Read every value below as a machine-learned estimate of what the stated method would give, not as a calculation or measurement. Some random noise has been added.

When SiGe containing an interstitial W atom and one W atom in an interstitial position as nearest neighbours is treated with ML-estimated HSE06, the pair binding energy (energy of the isolated neutral defects minus that of the neutral pair) is about 0.63 eV.
Q: What is the ML-estimated HSE06 defect binding energy (pair and separate parts all uncharged, positive means bound) for Re substituting for Ge immediately neighbouring Ru at an interstitial site in SiGe (F-43m)? A: about 1.9 eV.
For the binding energy (cost of moving the two defects far apart, all species neutral) of the nearest-neighbour configuration of the Co_i defect and one Zr atom in an interstitial position in bixbyite Y2O3, ML-estimated HSE06 yields 1.9 eV.
Result for the vacancy-dopant cluster Se2V in germanium after capturing a single Mn interstitial, ML-estimated HSE06 level, sequential binding energy (energy with which the preformed neutral cluster holds one further neutral interstitial): about 2.7 eV.
